Surrogate-model predictions

estimated HSE06 gives the (Y_Si–C_i) defect complex in ZrSiO4 in I4_1/amd (remark: shallow levels aren't counted) a transition level ε(0/1-) measured from the VBM of 3.88 eV.
ML-predicted r²SCAN predicts that Mn_i diffusion in zinc-blende GaP (charge state +2) has a migration barrier of 0.83 eV.
ML-estimated HSE06 gives the (Al_Hf–Li_Hf) defect complex in monoclinic HfO2 in P2_1/c (remark: shallow levels aren't counted) a transition level ε(0/1-) measured from the VBM of 1.16 eV.
ML-HSE06 predicts that the (Zr_Ti–H_i) defect complex in rutile TiO2 in P4_2/mnm (remark: shallow levels aren't counted) has a transition level ε(1+/0) measured from the VBM of 3.16 eV.
estimated HSE06 predicts that the (Ga_In–P_In) defect complex in zinc-blende InP (remark: shallow levels aren't counted) has a transition level ε(2+/1+) measured from the VBM of 0.95 eV.
estimated HSE06 predicts that the (S_O–Sb_Ga) defect complex in beta-Ga2O3 (remark: shallow levels aren't counted) has a transition level ε(2+/0) measured from the VBM of 3.28 eV.
ML-HSE06 predicts that the (Ga_Al–Cl_i) defect complex in sapphire (Al2O3) has a pairing energy for (Ga_Al-Cl_i)^{1+} formed from Ga_Al^{0} + Cl_i^{1+} (isolated defects minus complex) of 0.21 eV.
estimated HSE06 predicts that a boron-for-zinc substitution neighboring an oxygen-site vacancy in ZnO has a pairing energy for (B_Zn-V_O)^{3+} formed from B_Zn^{1+} + V_O^{2+} (isolated defects minus complex) of -0.05 eV.
estimated HSE06 gives the (C_i–Cl_i) defect complex in 4H-SiC a pairing energy for neutral defects (isolated defects minus complex) of 3.08 eV.
ML-predicted HSE06 gives Ga migration by the interstitial mechanism in In2O3 in Ia-3 (bixbyite, charge +1) a migration barrier of 0.98 eV.
ML-HSE06 predicts that the (Sn_Si–Zn_Si) defect complex in beta-Si3N4 in P6_3/m (remark: shallow levels aren't counted) has a transition level ε(0/1-) measured from the VBM of 0.78 eV.
ML-predicted HSE06 gives the (O_N–Li_i) defect complex in wurtzite GaN in P6_3mc (remark: shallow levels aren't counted) a transition level ε(2+/0) measured from the VBM of 3.09 eV.
ML-HSE06 predicts that the (Si_O–Sr_Hf) defect complex in ZrHfO4 in Pc (chemically ordered alloy) has a pairing energy for Fermi level at the host's own trapped hole's level (isolated defects minus complex) of 0.62 eV.
ML-estimated HSE06 predicts that the (S_Ge–C_i) defect complex in diamond-cubic Ge has a pairing energy for (S_Ge-C_i)^{1+} formed from S_Ge^{1+} + C_i^{0} (isolated defects minus complex) of 1.7 eV.
ML-predicted HSE06 predicts that the (As_O–V_In) defect complex in ZnGaInO4 in P2/m (chemically ordered alloy) has a pairing energy for (As_O-V_In)^{2-} formed from As_O^{1+} + V_In^{3-} (isolated defects minus complex) of 2.68 eV.
ML-HSE06 predicts that the (Ti_Sc–Cr_i) defect complex in cubic Sc2O3 has a pairing energy for neutral defects (isolated defects minus complex) of 0.76 eV.
ML-HSE06 gives P on Si's site next to Sr on Si's site in alpha-quartz SiO2 in P3221 (remark: shallow levels aren't counted) a transition level ε(2+/1+) measured down from the CBM of 7.14 eV.
ML-estimated HSE06 gives the (Ba_Zr–Sr_Zr) defect complex in monoclinic ZrO2 a pairing energy for EF = Ev + Eg/2 (isolated defects minus complex) of -0.33 eV.
surrogate HSE06 predicts that the (As_Ti–Y_Sr) defect complex in tetragonal TiSrO3 has a pairing energy for n-type limit, EF = Ec (isolated defects minus complex) of -0.03 eV.
ML-estimated HSE06 gives Si on La's site next to Sr on La's site in rhombohedral LaAlO3 in R-3c (remark: shallow levels aren't counted) a transition level ε(0/2-) measured from the VBM of 4.74 eV.
ML-predicted HSE06 gives the (Sn_Al–K_i) defect complex in wurtzite AlN a pairing energy for p-type limit, EF = Ev (isolated defects minus complex) of -0.49 eV.
surrogate HSE06 gives the (Ta_B–Ti_B) defect complex in hexagonal BN (remark: shallow levels aren't counted) a transition level ε(3+/2+) measured from the VBM of 0.97 eV.
ML-estimated HSE06 predicts that the (As_O–F_O) defect complex in MgO in Fm-3m has a pairing energy for (As_O-F_O)^{6+} formed from As_O^{5+} + F_O^{1+} (isolated defects minus complex) of -1.39 eV.
ML-predicted r²SCAN predicts that interstitial vanadium diffusion in bixbyite Y2O3 (charge state +3) has a migration barrier of 1.87 eV.
surrogate r²SCAN gives Sn_i diffusion in zinc-blende ZnS (charge state +4) a migration barrier of 1.9 eV.
ML-predicted HSE06 predicts that the (Sn_Si–Zn_Si) defect complex in zinc-blende SiGe (chemically ordered alloy) has a pairing energy for neutral defects (isolated defects minus complex) of 0.1 eV.
estimated HSE06 gives the (Te_N–H_i) defect complex in sinoite (Si2N2O) a pairing energy for (Te_N-H_i)^{2-} formed from Te_N^{1-} + H_i^{1-} (isolated defects minus complex) of -0.2 eV.
estimated HSE06 gives a defect pair of substitutional niobium and substitutional vanadium in diamond cubic Si in Fd-3m a pairing energy for (Nb_Si-vanadium_Si)^{2+} formed from Nb_Si^{1+} + vanadium_Si^{1+} (isolated defects minus complex) of 0.1 eV.